Learned estimates of DFT results for real and hypothetical materials

Q: What does ML-r2SCAN give for Ca9Pd2Cu (space group P4/mmm)?
A: The E_form is -0.23 eV atom⁻¹.

Q: What does ML-r2SCAN give for Sr3AgF7 (space group Cmcm)?
A: The E_form is -3.56 eV atom⁻¹.

Task: estimate the ML-r2SCAN result for CaPt2Zn (space group Fm-3m).
Answer: E_form -0.62 eV atom⁻¹

Task: estimate the ML-r2SCAN result for AgSi2WO8 (space group Cmmm).
Answer: E_form -2.14 eV atom⁻¹